Estimates for ideal, clean interfaces

| Formula | Theory | Remark | Result |
|---|---|---|---|
| ErMg(111) covered by PdCu3(111) | estimated r2SCAN+rVV10 | - | interface separation energy 3.13 J/m^2 |
| Sr2Ge(001) covered by Al(100) | estimated r2SCAN+rVV10 | this method failed a lab check: work of separation | interface separation energy 1.15 J/m^2 |
| CaPtO3(001) covered by Rh(111) | estimated r2SCAN+rVV10 | this method failed a lab check: work of separation | interface separation energy 1.67 J/m^2 |
| ScB2(10-11) covered by Ta2AlC(0001) | estimated r2SCAN+rVV10 | - | interface separation energy 4.26 J/m^2 |
| PbS(100) covered by As2Se3(010) | estimated r2SCAN+rVV10 | - | interface separation energy 0.33 J/m^2 |
| TiN(001)/CaZrO3(001) (orthorhombic perovskite structure) | estimated r2SCAN+rVV10 | this method failed a lab check: a work of adhesion's change between two substrates | work of interfacial separation per unit area 1.25 J/m^2 |
| Fm-3m CaO(100) on P-4m2 AlGaAs2(100) [zincblende (110)] | estimated r2SCAN+rVV10 | - | interface separation energy 0.8 J/m^2 |
| LiZn(111) covered by Al(111) | estimated r2SCAN+rVV10 | - | interface separation energy 1.32 J/m^2 |